Surrogate-model predictions

The complex formed by an interstitial Cl atom and an interstitial Co atom in wurtzite gallium(III) nitride (P6₃mc) was studied in surrogate HSE06 (remark: shallow levels aren't counted), where its (3+/2+) level relative to the valence band maximum equals 0.72 eV. Within estimated HSE06, the complex formed by Te replacing O and an interstitial C atom in wurtzite zinc(II) oxide (P6₃mc) (remark: shallow levels aren't counted) is found to have a (2+/1+) level relative to the valence band maximum of 1.22 eV. The complex formed by Se replacing O and an interstitial H atom in monoclinic zirconium dioxide (P2₁/c) was studied in estimated HSE06 (remark: shallow levels aren't counted), where its (5+/3+) level relative to the valence band maximum equals 0.72 eV. Within surrogate HSE06, the complex formed by Ta replacing Hf and an interstitial Cr atom in polar orthorhombic hafnia (Pca2₁) (remark: shallow levels aren't counted) is found to have a (4-/5-) level relative to the valence band maximum of 5.67 eV. The complex formed by Si replacing F and Sn replacing Ca in fluorite calcium fluoride was studied in surrogate HSE06 (remark: shallow levels aren't counted), where its (1+/0) level relative to the valence band maximum equals 5.32 eV. The complex formed by Ta replacing Al and Zr replacing Al in α-aluminum oxide was studied in ML-predicted HSE06 (remark: shallow levels aren't counted), where its (3+/2+) level relative to the valence band maximum equals 4.01 eV. The complex formed by a C-on-Si antisite defect and an interstitial Li atom in 4H-silicon carbide was studied in estimated HSE06 (remark: shallow levels aren't counted), where its (1+/1-) level relative to the valence band maximum equals 2.7 eV. Within estimated HSE06, the complex formed by Li replacing Sc and an interstitial H atom in cubic scandia (Ia3̄) (remark: shallow levels aren't counted) is found to have a (1+/0) level relative to the valence band maximum of 0.89 eV. The complex formed by an O vacancy and an interstitial Cu atom in ordered Hf₀.₅Zr₀.₅O₂ (Pc) (an ordered alloy) was studied in surrogate HSE06 (remark: shallow levels aren't counted), where its (1+/1-) level relative to the valence band maximum equals 4.81 eV. Within estimated HSE06, Ga on Si's site next to Nb on Si's site in α-quartz SiO2 (P3221) (remark: shallow levels aren't counted) is found to have a (1+/0) level relative to the valence band maximum of 0.59 eV. The complex formed by Ag replacing Si and an interstitial O atom in beta-silicon nitride (P6₃/m) was studied in ML-predicted HSE06 (remark: shallow levels aren't counted), where its (3-/4-) level relative to the valence band maximum equals 3.61 eV. Within ML-HSE06, the complex formed by F replacing N and O replacing N in boron nitride (F4̄3m) (remark: shallow levels aren't counted) is found to have a (2+/1+) level relative to the valence band maximum of 2.73 eV. Within ML-predicted HSE06, Na on Si's site next to interstitial Cl in diamond cubic Si (Fd-3m) (remark: shallow levels aren't counted) is found to have a (1+/0) level relative to the valence band maximum of 0.29 eV.